Estimates from a network trained on simulations for possibly hypothetical materials:

Formula & Theory & Interface energy [J/m²] \\
\hline
PtCoO2/GaN(000-1) stack & ML-r²SCAN & -1.53 \\
Ca3Au on AlSb(001) & ML-r²SCAN & -1.16 \\